1. amorphous La2O3 on Ge7Sn: ML-r2SCAN with hybrid band edges (remark: a learned potential made the glass; this method failed a lab check) conduction-edge offset (barrier for electrons) 3.11 eV
2. amorphous Si0.6Al0.4O0.72N0.72 on GaN: ML-r2SCAN with hybrid band edges (remark: a learned potential made the glass; this method failed a lab check) conduction-edge offset (barrier for electrons) 2.70 eV
3. amorphous Tm0.6Sm0.4S1.5 on monolayer WSe2: ML-r2SCAN with hybrid band edges (remark: a learned potential made the glass; this method failed a lab check; 4f levels left out) conduction-edge offset (barrier for electrons) 1.14 eV
4. 4H-SiC with an a-Zr$_{0.8}$Be$_{0.2}$O$_{1.8}$ overlayer: ML-r2SCAN with hybrid band edges (remark: a learned potential made the glass; this method failed a lab check) conduction-edge offset (barrier for electrons) 0.45 eV